Estimates, from a fitted model

Correction: the ML-estimated thermal conductivity κ of CsLu(SO₄)₂ (space group C2/c, no. 15) is 2.34 W/(m K).
Yes — the room-temperature ML-estimated thermal conductivity of CaMg(TeO₃)₂ is 4.02 W/(m K).
Zn₄I₆O — ML-estimated thermal conductivity: 0.0102 W/(cm K)
Reminder to self: ML-estimated thermal conductivity of Er₃Fe₅Te₁₂ = 1.62 W/mK.
Si₂Ru | ML-estimated total thermal conductivity | 5.0 W/(m K)
Lab notebook, p. 12: YbZn₂Bi₂, ML-estimated total thermal conductivity = 2.24 W m⁻¹ K⁻¹
Sample: LiNb₃S₈ (Ibam, no. 72). Known ML-estimated total thermal conductivity: 3.0 W/mK.
In contrast, Mg₃Sn₂Ge has an ML-estimated heat conductivity of 0.59 W/(cm K).
As a reference point, Rb₂LaInF₈ has an ML-estimated thermal conductivity of 1.09 W/(m K).
Pb₀.₃₂Sn₀.₆₈S is characterized by an ML-estimated room-temperature thermal conductivity of 0.52 W/(m K).
Specification: ML-estimated thermal conductivity of TaCd, 34.5 W/(m K)
# room-temperature ML-estimated thermal conductivity for MoS₂O₉
value = '2.11 W/(m K)'